Correction: the ML-estimated κ_L of RhSb2Te is 2.63 W/mK. The ML-estimated κ_L of Sb7SiAg3 is generally given as 0.500 W/mK.